{"compound": "a-SiO2/(Dy,Ca)Ox/a-HfO2 (interlayer with Dy:Ca = 50:50 and 10.9×10¹⁴ cations cm⁻²)", "method": "ML-r2SCAN", "remark": "a learned potential made the glass; this method failed a lab check; the HfO2 is largely crystalline", "ΔVth [V]": -0.67}